Estimated by a model fitted to DFT

With ML-predicted r²SCAN+rVV10, we obtain for a cubic Fe(100)/rhombohedral TlBiS2(01-12) stack (remark: this method failed a lab check: work of separation) a work of separation W_sep of 2.1 J/m^2.
With ML-predicted r²SCAN+rVV10, we obtain for an antifluorite Ir2P(100)/L12 VRh3(100) stack a work of separation W_sep of 7.5 J/m^2.